compound & space group & case & functional & surface formation energy [J m-2] \\
\hline
AlO$_2$H$_2$Cl & P2$_1$/m & (100) surface plane & ML-r2SCAN+rVV10 & 0.31 \\
Ti$_8$Mg$_{16}$Ge$_8$P$_{31}$N & P1 & (11-1) surface plane & ML-r2SCAN meta-GGA & 0.85 \\
Pd$_2$Mo$_3$C & P4$_1$32 & (321) surface plane & ML-r2SCAN meta-GGA & 2.66 \\
LaLi3 & Pm-3m & (211) surface & ML-r2SCAN meta-GGA & 0.66 \\
OsSi$_{22}$O$_{48}$P & C2 & (221) surface plane & ML-r2SCAN meta-GGA & 1.50 \\
Al$_2$Pb$_2$Si$_2$O$_9$ & Pbcn & (100) surface plane & ML-r2SCAN meta-GGA & 0.71 \\
TaSc$_2$FeS$_6$ & I-4m2 & (1110) surface plane & ML-r2SCAN+rVV10 & 0.65 \\
NbFePd4 & Cmmm & (131) surface & ML-r2SCAN meta-GGA & 1.78 \\